All results below come from a machine-learned surrogate that estimates what the named method would give; none is a calculation or measurement. Some random noise has been added.

Q: What is the estimated r²SCAN relaxed work of separation (cost per unit area of detaching the film, with the impurity on the more favourable face) for Rh(111) deposited over boron at a dose of 1.2e15 cm^-2 on tetragonal zirconia-structured HfO₂(001) (remark: not checked against measurements)? A: 1.47 J/m².
The estimated HSE prediction for the pairing energy for neutral pair from neutral constituents (isolated defects minus complex) of Na on Si's site next to S on C's site in 4H-SiC (P63mc) is 4.59 eV.
According to estimated r²SCAN, the segregation energy (negative when the best interface site is more stable than a site inside the semiconductor) for the lithium interstitial sitting between the YRh₅ film and the Ge(111) surface (remark: an idealized interface) equals about -0.6 eV.
The value we adopt for the estimated r²SCAN bulk-to-interface segregation energy of a substitutional selenium atom where Hf₃Si₂ meets Si(100) (remark: an idealized interface) is -2.3 eV.
The estimated HSE result for the E$_{bind}$ (neutral pair from neutral constituents, isolated defects minus complex) of the Zn-O pair (Zn$_\text{Ge}$–O$_\text{i}$) in α-Ge is about 0.5 eV.
Note on a film of Pt(111) on rutile-structured GeO₂(110) with chromium at an areal density of 5.6 nm^-2 at the interface (remark: not checked against measurements): relaxed film-substrate work of separation with estimated r²SCAN is 1.14 J/m².
Our estimated HSE estimate of the binding energy (positive if they attract) (between neutral defects) for a C_i-Sb_Si pair in diamond cubic Si is about 1.64 eV.
For the Ag(111)/MoSi₂(001) boundary decorated with oxygen at 1/2 monolayer coverage (remark: not checked against measurements), the work of adhesion (energy per area to part the interface into relaxed surfaces, leaving the impurity where the energy is lower) at the estimated r²SCAN level of theory is 0.12 J/m².
The estimated r²SCAN value of the segregation energy for one chlorine atom in an interstitial position at the Ge(110) face beneath a layer of Zr₃Si₂ (U3Si2 type) (remark: an idealized interface) is -3.1 eV.
